Estimated by a model fitted to DFT

ML-HSE06 run on monoclinic HfO2 (P21/c), Ca on Hf's site next to I on O's site (remark: shallow levels aren't counted) finished: trap level E_t − E_v (+5/+3) = 0.43 eV
ML-estimated HSE06 run on β-Ga2O3 (C2/m), Be on Ga's site next to Sr on Ga's site (remark: shallow levels aren't counted) finished: trap level E_t − E_v (+1/0) = 0.68 eV
ML-predicted HSE06 run on anatase titanium dioxide, Co at an interstitial site neighboring a F atom occupying an O lattice site (Co(i)–F(O)) (remark: shallow levels aren't counted) finished: trap level E_t − E_v (+3/+2) = 2.62 eV
surrogate HSE06 run on diamond cubic silicon, Mn at an interstitial site neighboring Te on a lattice site (Mn(i)–Te(Si)) (remark: shallow levels aren't counted) finished: trap level E_t − E_v (+2/+1) = 0.3 eV
ML-predicted HSE06 run on h-boron nitride, Si atom occupying a B lattice site neighboring a Se atom occupying a N lattice site (SiB–SeN) (remark: shallow levels aren't counted) finished: trap level E_t − E_v (+1/0) = 2.08 eV
ML-predicted HSE06 run on 4H-SiC (P63mc), P on Si's site next to interstitial Cu (remark: shallow levels aren't counted) finished: trap level E_t − E_v (+2/+1) = 2.02 eV
surrogate HSE06 run on quartz (silica) (P3221), Cu at an interstitial site neighboring a Be atom occupying a Si lattice site (Cu(i)–Be(Si)) (remark: shallow levels aren't counted) finished: trap level E_t − E_v (0/−1) = 2.74 eV
ML-estimated HSE06 run on CuAu-I ordered In0.5Ga0.5As, Ge atom occupying an In lattice site neighboring a Cu atom occupying an In lattice site (GeIn–CuIn), alloy with ordered site occupancy (remark: shallow levels aren't counted) finished: trap level E_t − E_v (0/−1) = 0.11 eV
ML-predicted HSE06 run on zinc-blende gallium arsenide (F-43m), Mo atom occupying a Ga lattice site neighboring a C atom occupying an As lattice site (MoGa–CAs) (remark: shallow levels aren't counted) finished: trap level E_t − E_v (+1/0) = 0.46 eV
ML-HSE06 run on α-Al2O3 (R-3c), O on Al's site next to a vacancy of O (remark: shallow levels aren't counted) finished: trap level E_t − E_v (−4/−5) = 7.83 eV
ML-estimated HSE06 run on 2H-aluminum nitride, Cl at an interstitial site neighboring Cl at an interstitial site (Cl(i)–Cl(i)) (remark: shallow levels aren't counted) finished: trap level E_t − E_v (0/−2) = 3.93 eV
ML-estimated HSE06 run on ordered Hf0.5Zr0.5O2 (Pc), P atom occupying a Hf lattice site neighboring an Al atom occupying a Hf lattice site (PHf–AlHf), alloy with ordered site occupancy (remark: shallow levels aren't counted) finished: trap level E_t − E_v (+1/0) = 0.89 eV
ML-HSE06 run on monoclinic ZrO2 (P21/c), S on O's site next to Ta on Zr's site (remark: shallow levels aren't counted) finished: trap level E_t − E_v (+5/+3) = 1.26 eV
ML-HSE06 run on wurtzite gallium nitride (P63mc), Li atom occupying a Ga lattice site neighboring a La atom occupying a Ga lattice site (LiGa–LaGa) (remark: shallow levels aren't counted) finished: trap level E_t − E_v (−1/−2) = 1.52 eV
estimated HSE06 run on periclase (magnesium oxide), N atom occupying an O lattice site neighboring a La atom occupying a Mg lattice site (NO–LaMg) (remark: shallow levels aren't counted) finished: trap level E_t − E_v (+1/0) = 1.91 eV
estimated HSE06 run on cubic Y2O3 (Ia-3), Ag on Y's site next to Mg on Y's site (remark: shallow levels aren't counted) finished: trap level E_t − E_v (−2/−3) = 2.2 eV
estimated HSE06 run on 3C-gallium phosphide, Hf atom occupying a Ga lattice site neighboring a Hf atom occupying a Ga lattice site (HfGa–HfGa) (remark: shallow levels aren't counted) finished: trap level E_t − E_v (+1/0) = 2.2 eV
ML-estimated HSE06 run on IGZO (P2/m), F at an interstitial site neighboring a Nb atom occupying an In lattice site (F(i)–Nb(In)), alloy with ordered site occupancy (remark: shallow levels aren't counted) finished: trap level E_t − E_v (+2/+1) = 0.28 eV
ML-predicted HSE06 run on c-boron arsenide, Ta atom occupying a B lattice site neighboring a Si atom occupying an As lattice site (TaB–SiAs) (remark: shallow levels aren't counted) finished: trap level E_t − E_v (0/−1) = 1.8 eV
surrogate HSE06 run on zinc-blende indium phosphide, Si atom occupying an In lattice site neighboring a Ga atom occupying a P lattice site (SiIn–GaP) (remark: shallow levels aren't counted) finished: trap level E_t − E_v (0/−1) = 0.85 eV
ML-estimated HSE06 run on tetragonal strontium titanate, Fe atom occupying a Ti lattice site neighboring an As atom occupying a Sr lattice site (FeTi–AsSr) (remark: shallow levels aren't counted) finished: trap level E_t − E_v (+5/+4) = 0.28 eV
ML-estimated HSE06 run on 2H-MoS2 (P63/mmc), Y on Mo's site next to Y on Mo's site (remark: shallow levels aren't counted) finished: trap level E_t − E_v (−1/−2) = 0.39 eV
ML-predicted HSE06 run on hafnon (hafnium silicate), Sr atom occupying a Si lattice site neighboring a Nb atom occupying a Si lattice site (SrSi–NbSi) (remark: shallow levels aren't counted) finished: trap level E_t − E_v (+3/+2) = 0.34 eV
ML-predicted HSE06 run on A-type lanthanum oxide, Ga atom occupying a La lattice site neighboring an Al atom occupying a La lattice site (GaLa–AlLa) (remark: shallow levels aren't counted) finished: trap level E_t − E_v (0/−2) = 4.35 eV